Surrogate-model predictions

the I4<sub>1</sub>md TaAs(101)/P4/mmm CoPt(100) interface was studied in ML-predicted r2SCAN+rVV10, where its separation work equals 4.16 J m-2.
Within ML-predicted r2SCAN+rVV10, the P6/mmm LaCu<sub>2</sub>(10-11)/Fm-3m LaSe(100) interface is found to have a separation work of 1.15 J m-2.
Within ML-predicted r2SCAN+rVV10, the P6<sub>3</sub>/mmc LiO(0001)/I4/mmm Ba<sub>4</sub>Sb<sub>2</sub>O(001) interface is found to have a separation work of 1.46 J m-2.
Within ML-predicted r2SCAN+rVV10, P-43m Cu3TaSe4(110) on Pnma SrTa2O6(001) is found to have a separation work of 0.57 J m-2.
the P-3m1 La<sub>2</sub>O<sub>2</sub>Se(0001)/I4/mmm Sr<sub>4</sub>As<sub>2</sub>O(001) interface was studied in ML-predicted r2SCAN+rVV10, where its separation work equals 0.7 J m-2.
LaAlO<sub>3</sub>(10−14) covered by Ni(111) was studied in ML-predicted r2SCAN+rVV10 (remark: this method failed a lab check: a work of adhesion's change between two substrates), where its ideal work of separation (W<sub>sep</sub>) equals 1.48 J m-2.
the Fm-3m CoSi<sub>2</sub>(110)/R-3 ZnPtF<sub>6</sub>(01-12) interface was studied in ML-predicted r2SCAN+rVV10 (remark: this method failed a lab check: work of separation), where its separation work equals 1.47 J m-2.
Within ML-predicted r2SCAN+rVV10, the P2<sub>1</sub>/m PbTi<sub>3</sub>O<sub>7</sub>(101)/F-43m BAs(111)A interface is found to have a separation work of 1.11 J m-2.
the P4<sub>2</sub>/mnm TaO<sub>2</sub>(100)/P-3m1 BaMg<sub>2</sub>Sb<sub>2</sub>(0001) interface was studied in ML-predicted r2SCAN+rVV10 (remark: this method failed a lab check: work of separation), where its separation work equals 0.97 J m-2.
Within ML-predicted r2SCAN+rVV10, the C2/m MgMoO<sub>4</sub>(110)/Cmcm TlI(010) interface is found to have a separation work of 0.26 J m-2.
Within ML-predicted r2SCAN+rVV10, the Fddd TiSi<sub>2</sub>(001)/P6<sub>3</sub>/mmc Mo<sub>2</sub>GaC(0001) interface is found to have a separation work of 4.87 J m-2.
Within ML-predicted r2SCAN+rVV10, Imm2 Cu2GeTe3(010) on Pm-3m NbO(110) is found to have a separation work of 2.1 J m-2.
the C2/c Cu<sub>6</sub>Sn<sub>5</sub>(001)/Pm-3m TiRu(110) interface was studied in ML-predicted r2SCAN+rVV10, where its separation work equals 2.98 J m-2.
the P6<sub>3</sub>/mmc MoS<sub>2</sub>(0001)/P6<sub>3</sub>/mmc CuScO<sub>2</sub>(10-10) interface was studied in ML-predicted r2SCAN+rVV10, where its separation work equals 0.41 J m-2.
the Fdd2 Au<sub>2</sub>O<sub>3</sub>(100)/Pnma YCuS<sub>2</sub>(100) interface was studied in ML-predicted r2SCAN+rVV10, where its separation work equals 2.76 J m-2.
Within ML-predicted r2SCAN+rVV10, the Fm-3m ThN(111)/R-3c Al<sub>6</sub>Ge<sub>5</sub>(10-11) interface (remark: this method failed a lab check: work of separation) is found to have a separation work of 2.9 J m-2.
the Fd-3m SrPd<sub>2</sub>(100)/Fm-3m Yb(111) interface was studied in ML-predicted r2SCAN+rVV10, where its separation work equals 2.38 J m-2.
Within ML-predicted r2SCAN+rVV10, the P-3m1 Ta<sub>2</sub>C(0001)/P6/mmm CoSn(20-21) interface is found to have a separation work of 4.09 J m-2.
the Fd-3m LaNi<sub>2</sub>(110)/P6<sub>3</sub>/mmc AgCoO<sub>2</sub>(0001) interface was studied in ML-predicted r2SCAN+rVV10 (remark: this method failed a lab check: work of separation), where its separation work equals 3.84 J m-2.
Within ML-predicted r2SCAN+rVV10, the Pm-3n W(110)/Fd-3m SrPd<sub>2</sub>(111) interface is found to have a separation work of 2.68 J m-2.
the Pm-3m LaMg(110)/P6<sub>3</sub>/mmc RhTe(10-10) interface was studied in ML-predicted r2SCAN+rVV10, where its separation work equals 2.48 J m-2.
Within ML-predicted r2SCAN+rVV10, the P4<sub>2</sub>/mnm IrO<sub>2</sub>(100)/Pm-3m NdHg(110) interface is found to have a separation work of 4.32 J m-2.
the P4/mcc TaTe<sub>4</sub>(110)/Fm-3m Ir(110) interface was studied in ML-predicted r2SCAN+rVV10, where its separation work equals 2.25 J m-2.
Fm-3m NbC(100) on P-3m1 TiSe2(0001) was studied in ML-predicted r2SCAN+rVV10, where its separation work equals 1.02 J m-2.